All results below come from a machine-learned surrogate that estimates what the named method would give; none is a calculation or measurement. Some random noise has been added.

The estimated r2SCAN+rVV10 value of the work of separation for the Ir(001)/Pd2Si(10-11) (Fe2P structure) boundary decorated with 9.4 atoms/nm² of S (remark: this method has passed no lab check, and failed one on pairs that react) is 1.1 J/m2.
The pair stabilization energy (energy saved by combining two neutral defects into a neutral complex) obtained with estimated HSE06 for HfSiO4 containing an extra C atom between lattice sites and interstitial C as nearest neighbours is 3.17 eV.
Evaluating the segregation energy (best interface site versus semiconductor bulk, negative values favour pile-up) for a single Zn atom replacing Si at the interface that Si(001) forms with amorphous SnO2 (remark: an idealized interface; a learned potential made the glass) with estimated r2SCAN gives about -1.2 eV.
In this work, the complex binding energy (sum of the two neutral formation energies minus that of the neutral pair) for Pd substituting for Zr adjacent to a single O vacancy in ZrO2 at the estimated HSE06 level is 5.0 eV.
Note on a vacant site bordered by four Al in substitutional positions in silicon with interstitial S attached: sequential binding energy (energy with which the preformed neutral cluster holds one further neutral interstitial) with estimated HSE06 is 5.9 eV.
Turning to the Sb-on-Ge substitution and the Ru_i defect in adjacent positions in the SiGe (F-43m) lattice, the estimated HSE06 pair binding strength (energy by which the neutral pair lies below its separate neutral constituents) amounts to 0.3 eV.
With exchange and correlation described by estimated r2SCAN, the segregation energy for a single Hf interstitial at the interface that Si(110) forms with PtTe2 (remark: an idealized interface) is -3.4 eV.
System: the Au(001)/rutile-type ZnF2(110) boundary decorated with a sheet density of 9.7e14 O atoms per cm² (remark: not checked against measurements); functional: estimated r2SCAN; relaxed work of separation: 0.4 J/m².
For reference, the estimated HSE06 binding energy (energy released when two neutral defects form a neutral pair) for one Fe atom in an interstitial position and the Ge_In substitutional defect in adjacent positions in the bixbyite In2O3 lattice is 0.1 eV.
